Estimates, from a fitted model

ML-estimated electron affinity (F8GeNa2Rb2): 0.47 eV